Values estimated by a neural network for known or invented materials:

ML-r²SCAN+rVV10 predicts that CuAu(101)/yttrium orthovanadate (100) (zircon type) (remark: this method failed a lab check) has a work of separation of 0.64 J m⁻².
ML-r²SCAN+rVV10 predicts that iron(110)/zinc metatitanate (10−14) (ilmenite type) (remark: this method failed a lab check) has a work of separation of 1.81 J m⁻².